Surrogate-model predictions

tungstenite (WS2) (space group P63/mmc), vacancy left by a missing W atom directly beside the Se_S substitutional defect / ML-HSE06 / complex binding energy with E_F at the conduction band's bottom: 0.16 eV
wurtzite AlN, 1NN complex of O at a site normally held by N with a single Zr atom replacing Al / ML-HSE06 / E_B (neutral): 1.43 eV
bulk 2H-MoS2, substitutional P on the Mo site as a nearest neighbour of a single Si atom replacing Mo / surrogate HSE06 (remark: shallow levels aren't counted) / 0/-1 level relative to the VBM: 0.24 eV
rock-salt MgO, As atom occupying a Mg site paired with a vacancy on the O site / ML-estimated HSE06 (remark: shallow levels aren't counted) / transition level above valence band (+1/0): 4.73 eV
Cu2O (space group Pn-3m), Ti occupying one Cu site in the first coordination shell of the O_i defect / estimated HSE06 / binding energy of the neutral pair: 1.79 eV
sinoite (Si2N2O), vacant nitrogen site beside magnesium replacing a silicon atom / estimated HSE06 / defect-pair binding energy for Mg_Si(0) + v_N(+1) → Mg_Si–v_N(+1): 3.04 eV
SiGe, ordered as zinc blende (the real alloy is random), Bi on Si's site next to a vacancy of Ge / ML-estimated HSE06 / binding energy (positive if they attract) (between neutral defects): 2.32 eV
polar orthorhombic HfO2, nearest-neighbor pair of silicon at a hafnium site and arsenic replacing a hafnium atom / ML-HSE06 / complex binding energy, As_Hf(-3) + Si_Hf(-2) → As_Hf–Si_Hf(-5): 0.07 eV
NiSi (space group Pnma), Te on the Ni site paired with a Ni vacancy, orthorhombic / ML-estimated r2SCAN / migration energy: 2.39 eV
monoclinic ZrO2, Te-on-O substitution with substitutional Cd on the Zr site as its nearest neighbour / ML-estimated HSE06 / energy gain upon Cd_Zr(0) + Te_O(+2) → Cd_Zr–Te_O(+2): 3.29 eV
Hf0.5Zr0.5O2 in hafnia's polar orthorhombic form, with Hf and Zr in alternate (001) planes, C on Hf's site next to La on Zr's site / ML-predicted HSE06 (remark: shallow levels aren't counted) / ε(-1/-3) above the valence band maximum: 4.56 eV
anatase TiO2 (space group I41/amd), Ta-on-Ti substitution as a nearest neighbour of the Ba-on-Ti substitution / ML-HSE06 / defect-pair binding energy for Ba_Ti(+1) + Ta_Ti(+1) → Ba_Ti–Ta_Ti(+2): -0.06 eV
C (space group Fd-3m), Pt in interstitial configuration [+2], diamond-cubic / surrogate r2SCAN / migration enthalpy: 4.39 eV
alpha-quartz SiO2 (space group P3221), complex of a Be_i interstitial and a Be_i interstitial / ML-predicted HSE06 / charge-neutral pair binding energy: 0.59 eV
hexagonal La2O3, substitutional C on the La sublattice paired with a Nb atom occupying a La site / ML-HSE06 (remark: shallow levels aren't counted) / (+3/+1) level measured from the valence band maximum: 3.61 eV
wurtzite GaN, Co atom at an interstitial site next to a F atom at an interstitial site / ML-predicted HSE06 / pair binding energy at total charge 0: 0.9 eV
cubic GaAs, nearest-neighbor pair of a nickel interstitial and zinc substituting for gallium / ML-estimated HSE06 / binding energy (positive if they attract) (Zn_Ga(-1) + Ni_i(0) → Zn_Ga–Ni_i(-1)): 0.17 eV
SiC (space group F-43m), Mo migration by the vacancy mechanism, 3C, on C's site, paired with a vacancy of C, charge 0 / estimated HSE06 / rate-limiting migration barrier: 5.4 eV
θ-Al2O3, As_O–V_O complex in charge state -1 / ML-r2SCAN / kinetic barrier to long-range diffusion: 4.2 eV
InGaZnO4 (space group P2/m), mobile interstitial Ar in charge state 0, ordered crystalline / ML-predicted r2SCAN / migration barrier: 0.98 eV
h-BN (space group P63/mmc), carbon atom at an interstitial site beside titanium in place of one boron atom / ML-predicted HSE06 / complex binding energy with E_F at mid-gap: 1.8 eV
GaP, F on the P site paired with a P vacancy [+3], zinc-blende / ML-estimated r2SCAN / activation energy for migration: 2.44 eV
WC-type TaN, substitutional Mg on the N sublattice diffusing with a N vacancy / ML-predicted r2SCAN / migration enthalpy: 4.8 eV
bixbyite In2O3, F_i-Fe_i pair / estimated HSE06 / energy lowering upon pairing, F_i(-1) + Fe_i(+2) → F_i–Fe_i(+1): 1.06 eV